# Estimates from a network trained on simulations

crystal  method  remark  Young's modulus E [GPa]
amorphous Bi65Fe26Ba9 oxide  ML-r2SCAN+rVV10  a learned potential made the glass  44.0
amorphous Ti87Zr13 oxide  ML-r2SCAN+rVV10  a learned potential made the glass  127